| Crystal | Space group | Theory | Bulk modulus B0 [GPa] |
|---|---|---|---|
| trigonal NiGeTeS₄O₂ | P312, #149 | ML-r2SCAN+U+rVV10 | 30.8 |